# A fitted model's guesses for known or invented materials (not simulated directly)

Calculations on Fe69Ti17Ta3P11 amorphous alloy (at.%) with ML-r2SCAN meta-GGA (remark: a learned potential made the glass) yield a material density of 7.19 g/cm³.
Calculations on Pnma CaTiO3(010) on Fm-3m ZrC(100) with ML-r2SCAN+rVV10 (remark: this method failed a lab check) yield a W_sep of 1.98 J/m^2.
Calculations on Er3SnO [Pm-3m, #221] with ML-r2SCAN+rVV10 yield a G of 35.5 GPa.
Calculations on BeGe2P2 [P-4, #81] with ML-r2SCAN+rVV10 yield an incompressibility of 87 GPa.
Calculations on CuAsF6 [Fm-3m] with ML-HSE06 hybrid DFT yield an estimated band gap of 0.55 eV.
With ML-r2SCAN+U, we obtain for LiAlVF6 [P-31c, #163] (evaluated at temperature T = 300 K) a lattice thermal conductivity without isotope scattering of 6.4 W m⁻¹ K⁻¹.
With ML-r2SCAN meta-GGA, we obtain for a dilute Ge solute in Hf [P63/mmc, #194] a heat of solution ΔH_sol from the pure element of -0.63 eV.
Calculations on Cs2Pt(AsO4)2 [P-3, #147] with ML-r2SCAN meta-GGA yield a G of 18.7 GPa.
Calculations on I4/mmm ZrAl3(001) on Fm-3m Cs2SnCl6(111) with ML-r2SCAN+rVV10 with HSE06 band edges (remark: this method failed a lab check) yield a Φ_Bn of 0.07 eV.
With ML-r2SCAN meta-GGA, we obtain for Ni3Sn4 on a Ga2AsP(110) substrate an interface energy of 0.91 J/m^2.
With ML-r2SCAN meta-GGA, we obtain for ZnAlPSe [Pmn21, #31] a G of 40.2 GPa.
Calculations on a-Ta20Te26Se54 (at.%) with ML-r2SCAN+rVV10 (remark: a learned potential made the glass) yield a Young's modulus (Y) of 24.8 GPa.
With ML-r2SCAN with HSE06 band edges, we obtain for Ti5Ge3 on an AlN(000-1) substrate (remark: this method failed a lab check) a Φ_Bn of 2.69 eV.
With ML-r2SCAN with HSE06's shift, we obtain for amorphous Sn51Ta33W16 oxide (remark: a learned potential made the glass; this method failed a lab check) an estimated E_g (Tauc) of 3.90 eV.
With ML-r2SCAN+rVV10 with HSE06 band edges, we obtain for Pm-3m ScPd3(100) on a C2/m Y2Si2O7(010) substrate (remark: this method failed a lab check) a Φ_Bn of 2.16 eV.
Calculations on P63/mmc Ti2InN(0001) on a Fm-3m SrO(100) substrate with ML-r2SCAN+rVV10 with HSE06 band edges (remark: this method failed a lab check) yield a Φ_Bn of 0.58 eV.
With ML-r2SCAN meta-GGA, we obtain for NiPtRu4 [I41/amd] an estimated band gap of 0.00 eV.
With ML-r2SCAN+rVV10, we obtain for a (001) slab of CaBiB [P4/nmm, #129] a surface formation energy of 0.31 J/m^2.
Calculations on amorphous Si55Y29Al16 oxynitride with 32% N with ML-r2SCAN meta-GGA (remark: a learned potential made the glass) yield a static k value of 10.5.
Calculations on Im-3m Nb(110) on P21/c SrNb2O6(010) with ML-r2SCAN+rVV10 with HSE06 band edges (remark: this method failed a lab check) yield a Φ_Bn of 0.35 eV.
Calculations on a-Ga91Te9 (at.%) with ML-r2SCAN with HSE06's shift (remark: a learned potential made the glass; this method failed a lab check) yield an estimated E_g (Tauc) of 0.89 eV.
With an ML model of a dielectric-dependent hybrid + SOC, we obtain for the β-(AlxGa1−x)2O3 (x = 0.625)–β-(AlxGa1−x)2O3 (x = 0.375) heterointerface grown on β-Al0.5In0.25Ga1.25O3(001) (remark: this method failed a lab check) a valence band offset ΔE_v (positive if lower in β-Al0.75Ga1.25O3) of -0.14 eV.
Calculations on the (100) surface of Fr2W3C2I6O7 [Cmm2] (from the bulk band edges) with ML-HSE06 hybrid DFT yield a VBM depth below vacuum of 5.50 eV.
With ML-r2SCAN with HSE06 band edges, we obtain for Zr2Si on an InAlAs2(110) substrate (remark: this method failed a lab check) a Φ_Bn of 0.43 eV.